Surrogate-model predictions

[ML-r²SCAN+rVV10] Cd9 Se2 Te7 in F222: effective mass of a hole (m*_h) = 0.61 m_e
[ML-HSE06 hybrid DFT] Cl4 Rb2 Sr1 (110) surface in Pna2_1, from the bulk band edges: E_vac − E_VBM = 7.41 eV